Task: estimate the ML-r2SCAN result for tetragonal Hf2ZrTi3As6 (hafnium zirconium titanium arsenide) (space group P4/mmm).
Answer: ν 0.271

Q: What does ML-r2SCAN give for monoclinic Sc-Pd-Ag compound Sc2Pd5Ag5 (space group C2/m)?
A: The ν is 0.344.

Q: What does ML-r2SCAN give for Na3YZn44 (space group I41/a)?
A: The ν is 0.260.

Q: What does ML-r2SCAN give for Ti2IrB3 (space group P-3m1)?
A: The ν is 0.233.